Estimated by a model fitted to DFT

| Compound | Space group | System | Method | Remark | Result |
|---|---|---|---|---|---|
| alpha-Al2O3 | R-3c | C on O's site next to Sn on Al's site | ML-predicted HSE06 hybrid DFT | shallow levels aren't counted | charge-state transition level (−3/−1) referenced to the VBM 7.14 eV |
| 2H-tungsten diselenide | - | P–Sn defect pair (P_Se–Sn_W) | ML-estimated HSE06 hybrid DFT | shallow levels aren't counted | charge-state transition level (−3/−2) referenced to the VBM 1.27 eV |